Estimated by a model fitted to DFT

Compound & Case & Theory & Remark & Result \\
\hline
θ-Al2O3 & yttrium in place of one aluminum atom paired with the aluminum vacancy & ML-HSE06 & shallow levels aren't counted & 0/-1 ionization level above the VBM 1.22 eV \\
c-indium oxide & pair made of calcium on the indium site and an interstitial vanadium atom & ML-predicted DFT-HSE06 & shallow levels aren't counted & charge-state transition level (2+/+) referenced to the VBM 2.42 eV \\
wurtzite AlN & B on the Al sublattice and the Ba-on-Al substitution on neighbouring sites & ML-predicted HSE06 & shallow levels aren't counted & thermodynamic 0/-1 level above the valence band 1.92 eV \\
4H-SiC & In on C's site next to K on C's site & ML-estimated HSE06 & shallow levels aren't counted & ε(-2/-3) referenced to the valence band edge 2.86 eV \\